A fitted model's guesses for possibly hypothetical materials (not calculations).

We ran ML-HSE06 + SOC on an In₀.₅₆₂₅Al₀.₄₃₇₅As₀.₃₇₅P₀.₆₂₅/InP heterostructure grown on InP(001) (remark: this method failed a lab check) and found that its CBO (InP relative to In₀.₅₆₂₅Al₀.₄₃₇₅As₀.₃₇₅P₀.₆₂₅) is -0.41 eV.